Machine-learning estimates, not calculations

monoclinic HfO2 in P21/c, interstitial Co next to interstitial Li
functional: ML-estimated HSE06
remark: shallow levels aren't counted
(0/-2) charge transition level above the VBM: 5.57 eV